Surrogate-model predictions

Co (P63/mmc), vacancy-mediated Sc_Co (V_Co partner), hcp / estimated r2SCAN / migration barrier: 1.05 eV
BN (P63/mmc), Nb interstitial with charge +3, hexagonal / estimated HSE06 / migration enthalpy: 0.8 eV
ZrO2 (P21/c), Co on interstitial sites in charge state +2, monoclinic / ML-estimated r2SCAN / activation energy for migration: 3.2 eV
Ga2O3, vacancy-mediated Na_Ga (V_Ga partner), q = -5, β-phase / surrogate r2SCAN / long-range migration barrier: 1.96 eV
zircon, ZrSiO4, +2 state of interstitially diffusing Pd / ML-predicted r2SCAN / diffusion barrier: 0.82 eV
4H-SiC, Au_Si + V_Si complex in the +1 charge state / surrogate r2SCAN / rate-limiting migration barrier: 4.22 eV
TiO2 (P42/mnm), Mn atom at an interstitial site in the +1 charge state, rutile / ML-r2SCAN / migration barrier: 0.8 eV
InP (F-43m), W interstitial carrying total charge +1, zinc-blende / estimated HSE06 / hopping barrier for long-range diffusion: 1.07 eV
Ge (Fd-3m), interstitially diffusing Hf with charge 0, diamond-cubic / estimated r2SCAN / energy barrier for diffusion (excluding formation): 1.72 eV
BAs, Ni(i), q = +1, zinc-blende / ML-predicted HSE06 / long-range migration barrier: 1.1 eV
zinc-blende GaAs, Ta atom at an interstitial site in charge state +4 / estimated r2SCAN / long-range migration barrier: 2.08 eV
θ-Al2O3, 0 state of diffusing C interstitials / surrogate r2SCAN / rate-limiting migration barrier: 1.53 eV
Y2O3, B_i(+3), bixbyite / ML-r2SCAN / activation energy for migration: 2.05 eV
GaN, Na_Ga-V_Ga pair carrying total charge -5, wurtzite / ML-HSE06 / migration barrier: 2.28 eV
LiTaO3, interstitial Sb atom, q = +3, rhombohedral / surrogate r2SCAN / migration barrier: 2.3 eV
litharge-type SnO, La_i carrying total charge +3 / surrogate r2SCAN / migration barrier: 1.14 eV